amorphous silicon scandium oxynitride (Si0.75Sc0.25O1.582N0.195) by ML-r²SCAN (remark: a learned potential made the glass) → formation energy -2.84 eV/atom
amorphous As0.62Se0.31Ga0.07 by ML-r2SCAN+D3 (remark: a learned potential made the glass) → formation energy -0.03 eV/atom